{"compound": "cubic RhKRb₂F₆", "space_group": "Fm-3m", "system": "(110) surface, from the bulk band edges", "method": "ML-DFT (r2SCAN)", "E_vac − E_VBM [eV]": 5.78}
{"compound": "RbNiYTe3", "space_group": "P21/m", "method": "ML-hybrid DFT (HSE06)", "predicted energy band gap [eV]": 0.79}
{"compound": "LaIr₂ on a CdTe(001) substrate", "method": "ML-DFT (r2SCAN)", "areal energy density of the interface [J m-2]": 0.11}
{"compound": "triclinic C₁₁H₁₁BrO₂S", "space_group": "P-1", "method": "ML-r2SCAN+rVV10", "incompressibility [GPa]": 11.4}